film of RhGa on InAlAs2(001) / ML-r2SCAN with HSE06 band edges (remark: this method failed a lab check) / n-SBH: 0.61 eV